Task: estimate the ML-r²SCAN+U result for orthorhombic V2BaO5 (space group #63).
Answer: shear sound velocity 2.64 km/s

Task: estimate the ML-r2SCAN result for Mg3RhIr (space group Cmcm).
Answer: total DOS at the Fermi energy 0.333 per eV per atom

Q: What does ML-r2SCAN give for monoclinic Mn2AuSr2 (space group #12) (remark: probably metallic, and in good metals electrons carry most of the heat)?
A: The κL,min is 0.408 W/(m·K).

Q: What does ML-r²SCAN+U shifted to the HSE06 gap give for tetragonal Ti2NbCrO8 (space group #119)?
A: The refractive index at a wavelength of 589 nm is 2.42.

Task: estimate the ML-r²SCAN+U result for MgCu(SO4)2 (space group P-1).
Answer: magnetic transition temperature from mean-field theory (MFT) 7.0 K

Q: What does ML-r²SCAN+rVV10 give for a tetragonal ZnBeS2(112) slab (space group #115)?
A: The tensile surface stress τ averaged over in-plane directions is 0.34 N/m.

Task: estimate the ML-r2SCAN result for AgUO3Cl (space group P-1) (at 300 K).
Answer: lattice thermal conductivity κL for 100 nm grains 1.04 W/(m·K)

Task: estimate the ML-r2SCAN result for hexagonal MnPtLa (space group #189).
Answer: L* (CIELAB colour) 75.7

Task: estimate the ML-HSE06 result for tetragonal Be6Cs2O7 (space group #136).
Answer: predicted smallest direct gap 5.96 eV

Task: estimate the ML-r²SCANh result for triclinic Sn2CoTi3O9 (space group #1).
Answer: magnetic energy difference ΔE = E_other − EFM (lowest-energy other order) -3 meV per magnetic atom

Q: What does ML-r2SCAN give for monoclinic Pb3CuCo2 (space group #14)?
A: The unsigned degree of spin polarisation at EF is 8.3 %.

Q: What does ML-r2SCAN give for tetragonal AlGaK2O4 (space group #82) (calculated at 300 K)?
A: The lattice thermal conductivity κL for 100 nm grains is 1.82 W/(m·K).

Q: What does ML-r2SCAN give for tetragonal Tc3CoFe3As (space group #123)?
A: The ε2 at 5 eV excluding the intraband (Drude) term is 9.6.

Q: What does ML-r2SCAN give for Mg34Zn6Sn3Ir4 (space group Pm)?
A: The ħω_p,min is 2.98 eV.

Task: estimate the ML-HSE06 result for a La antisite on the Ga site in tetragonal Ga2La2SrO7 (space group #136) (remark: further charges may be stable).
Answer: donor ionization energy (+/0) 4.25 eV

Task: estimate the ML-r2SCAN result for tetragonal Pt2Pd5Ag3Ga4 (space group #123).
Answer: ε2 at 1.5 eV excluding the intraband (Drude) term 22.9

Q: What does ML-r2SCAN give for Pd5InSn (space group P4/mmm)?
A: The DOS at the Fermi level is 0.276 per eV per atom.

Q: What does ML-r2SCAN give for tetragonal PdRuNi2 (space group #123)?
A: The ε2 at 0.5 eV excluding the intraband (Drude) term is 178.

Q: What does ML-r2SCAN give for monoclinic Zn2Ge3O8 (space group #12) (calculated at 300 K)?
A: The lattice thermal conductivity κL for 100 nm grains is 7.1 W/(m·K).

Q: What does ML-r2SCAN give for monoclinic LaPS4 (space group #13)?
A: The predicted smallest direct gap is 2.62 eV.

Task: estimate the ML-r²SCAN+rVV10 result for P4/mmm TaRu(111) on P63/mmc Ru(0001), fit 4.
Answer: contact potential Vc -0.60 eV

Task: estimate the ML-r2SCAN result for hexagonal HfScS3 (space group #188).
Answer: lowest plasmon energy 5.8 eV

Task: estimate the ML-r²SCAN+U result for rhombohedral HfNi2ZnN6 (space group #146).
Answer: normalized volume derivative of the magnetic moment, (V/M)(dM/dV) 0.89

Task: estimate the ML-r2SCAN result for trigonal Zn8Ga4Si2Ni5Au (space group #164).
Answer: bandwidth of hyperbolic dispersion 0.000 eV